Estimates, from a fitted model

# ML-estimated coefficient of thermal expansion [ppm/K]; ML-estimated thermal conductivity [W m⁻¹ K⁻¹]; ML-estimated mean atomic volume [Å³ per atom]
HZr2BiO6 is 7.8 1.64 12.38
Mn0.39Zr0.61N0.73 is 8.4 12.7 12.14
SiP3 is 9.7 21.8 16.79
Ca3Al2Si3S12 is 11.2 1.84 21.2
MgCoGeO4 is 9.0 4.65 10.42
Zr0.57Sc0.43Si3 is 10.7 20.8 16.24
NaYb(GeO3)2 is 8.5 4.52 12.61
Mo6Ge2B0.8C0.2 is 7.7 15.4 13.99
Pr2Rh2B7 is 8.0 14.9 11.46
CuI2 is 23.0 1.48 32.1
Li4Co3O4 is 17.7 7.5 9.64
Sc6SiTe5 is 13.8 5.5 24.4
SrTe4O9 is 16.8 1.24 15.98
Cd0.48Zn0.52O is 6.4 10.8 13.05
P6_3/mmc Hf2InSn is 10.4 20.3 21.4
LuSiO3F is 6.0 5.5 11.90